# Estimates from a network trained on simulations (not simulated directly)

[ML-r2SCAN meta-GGA] rhombohedral Ca₂RuCu (R3m): bulk modulus = 35 GPa